Machine-learning estimates, not calculations

With ML-r²SCAN+rVV10, we obtain for the silver(111)/W-ended ditungsten boride (001) interface (remark: this method has passed no lab check, and failed one on pairs that react) a work of interfacial separation per unit area of 3.35 J/m2. With ML-r²SCAN+rVV10, we obtain for lithium peroxide (10-10) on a dicalcium germanide (001) substrate an interface separation energy of 2.53 J/m2. Calculations on aluminum(111) on a β-Co(100) substrate with ML-r²SCAN+rVV10 yield an interface separation energy of 4.29 J/m2. With ML-r²SCAN+rVV10, we obtain for Ta3AlC2(0001) on a potassium sulfide (111) substrate (remark: this method failed a lab check: work of separation) an interface separation energy of 0.67 J/m2. Calculations on F-43m YNiSb(100) on Fm-3m SrSe(100) with ML-r²SCAN+rVV10 yield an interface separation energy of 1.43 J/m2. With ML-r²SCAN+rVV10, we obtain for Im-3m Cs(110) on Pnma Nb2C(100) an interface separation energy of 0.76 J/m2. With ML-r²SCAN+rVV10, we obtain for tantalum arsenide (001) on a TaMoN(001) substrate an interface separation energy of 3.01 J/m2. Calculations on P42/mnm RuO2(101) on P4/mmm MnGa(001) with ML-r²SCAN+rVV10 yield an interface separation energy of 4.11 J/m2. Calculations on Sb2Te(0001) on a hafnium(10-11) substrate with ML-r²SCAN+rVV10 yield an interface separation energy of 2.33 J/m2. Calculations on Pm-3m RbAu(110) on P-1 Te3SeO8(001) with ML-r²SCAN+rVV10 yield an interface separation energy of 0.44 J/m2. With ML-r²SCAN+rVV10, we obtain for ScPd3(100) on a FeNi(101) substrate an interface separation energy of 3.59 J/m2. Calculations on tantalum(110) on a molybdenum disilicide (101) substrate with ML-r²SCAN+rVV10 yield an interface separation energy of 4.56 J/m2.